Estimates, from a fitted model

For each compound: ML-estimated band gap energy [electron volts]; ML-estimated enthalpy of formation [eV per atom]
Ba2Ni0.84Zn0.16TeO6 = 3.38 -2.24
MgSrSiS4 = 4.10 -1.61
KVCu2S4 = 1.46 -0.87
Sn0.18Ca0.82Se (Fm-3m, #225) = 2.20 -1.87
GeS0.7Te0.3 = 0.96 -0.29
Y0.06LiBi2.94O4Cl2 = 3.26 -1.52
GaLiCl4 = 6.05 -1.65
Na0.15Li0.85NbIn0.0165O3 = 3.70 -2.75
Ga0.99Co0.01N = 3.18 -0.73
Pb0.9Ba0.1S = 0.93 -0.67
SbSeCl = 1.96 -0.56
Pb0.9Sn0.1Br2 = 3.46 -0.94
HoAg3GeS5 = 1.98 -0.80
InRbO2 (C2/c, #15) = 3.39 -1.79
YTlSe0.6S1.4 = 1.87 -1.64
GaInRb2Se4 = 2.55 -1.09
CdTl4Te3 (I4/mcm, #140) = 0.56 -0.32
KAuCdSe3 = 1.61 -0.60
Sn2GaSb3Te8 = 0.47 -0.25
Cu2ZnSiO4 = 2.53 -1.79
Cs0.9Rb0.1ErZnSe3 = 2.52 -1.61
SmAgGeSe4 (P2_1, #4) = 1.71 -0.96
Li0.98Zn0.05Ge1.95Ga0.02N3 = 3.83 -0.51
BaEuCsO3 = 3.51 -2.82